Estimated by a model fitted to DFT

The Ga_O–Na_Zn complex in zinc oxide ZnO was studied in ML-predicted HSE (remark: shallow levels aren't counted), where its ε(3+/4+) − Ev equals 0.6 eV.

Within surrogate HSE, the Se_O–C_i complex in o-HfO2 in Pca21, orthorhombic (remark: shallow levels aren't counted) is found to have an ε(6+/8+) − Ev of 0.33 eV.

Within ML-predicted HSE, the As_O–Sr_Zr complex in monoclinic ZrO2 in P21/c, monoclinic (remark: shallow levels aren't counted) is found to have an ε(+/3+) − Ev of 2.28 eV.

The La_Si–P_Si complex in zircon-type HfSiO4 was studied in estimated HSE (remark: shallow levels aren't counted), where its ε(2-/0) − Ev equals 5.91 eV.

The Hf_B–In_B complex in c-BN was studied in surrogate HSE (remark: shallow levels aren't counted), where its acceptor ionization energy (-/0) equals 4.98 eV.

Hf on B's site next to N on As's site in cubic BAs in F-43m was studied in ML-predicted HSE (remark: shallow levels aren't counted), where its acceptor ionization energy (-/0) equals 1.68 eV.

Within ML-predicted HSE, the As_O–Y_Ce complex in fluorite CeO2 (remark: shallow levels aren't counted) is found to have an ε(0/2+) − Ev of 1.98 eV.

Within ML-predicted HSE, a vacancy of S next to interstitial Cr in 2H-MoS2 in P63/mmc (remark: shallow levels aren't counted) is found to have an ε(0/+) − Ev of 0.22 eV.